Estimates from a network trained on simulations:

At the ML-DFT-r2SCAN level, CaCu₂SnSe₄ (#40) (at 300 K) shows an isotopically pure lattice thermal conductivity of 0.92 W/(m K). At the ML-DFT-r2SCAN level, Zr₃Al₆BiAu (#227) shows a plasma frequency of 2.75 eV. At the ML-r2SCAN with HSE06 band edges level, Y incorporated on the Ca sublattice in CaF₂ (#62) (remark: further charges may be stable) shows a transition level above valence band (0/-1) of 8.93 eV. At the ML-DFT-r2SCAN level, Rb₂Hg₃Se₂S₂ (#60) (at 300 K) shows an isotopically pure lattice thermal conductivity of 0.42 W/(m K).